Formula; Theory; Interfacial energy [J/m2]
AlGaAs2 (001)/IrSn2 interface; ML-r2SCAN; 1.0
3C-SiC (001)/IrSn interface; ML-r2SCAN; 1.2
AlGaSb2 (001)/IrGe interface; ML-r2SCAN; 0.5
CdTe (001)/WNi4 interface; ML-r2SCAN; 1.1